Machine-learning estimates, not calculations

| Compound | Method | Remark | W_sep [J/m2] |
|---|---|---|---|
| hexagonal MnBi(10-10) on top of tetragonal Cu2ZnSiTe4(103) | ML-estimated r²SCAN+rVV10 | this method failed a lab check: work of separation | 0.81 |
| MgCu2-type YPt2(110) on top of half-Heusler YNiSb(110) | ML-estimated r²SCAN+rVV10 | this method failed a lab check: work of separation | 2.61 |
| tetragonal NbPd3(001) on top of α-CaF2(110) | ML-estimated r²SCAN+rVV10 | this method failed a lab check: work of separation | 1.04 |
| tetragonal SrHCl(001) on top of cubic Mg2Sn(110) | ML-estimated r²SCAN+rVV10 | - | 0.19 |
| Zr(0001) on top of Sr-ended SrMoO3(001) | ML-estimated r²SCAN+rVV10 | this method has passed no lab check, and failed one on pairs that react | 1.94 |
| Sr(001) on top of Si-ended W5Si3(110) | ML-estimated r²SCAN+rVV10 | this method has passed no lab check, and failed one on pairs that react | 1.69 |
| cubic CsH(100) on top of tetragonal CdZnTe2(001) [zincblende (100)] | ML-estimated r²SCAN+rVV10 | - | 0.76 |
| apatite Ca5P3O12F(0001) on top of orthorhombic PbBr2(001) | ML-estimated r²SCAN+rVV10 | - | 0.43 |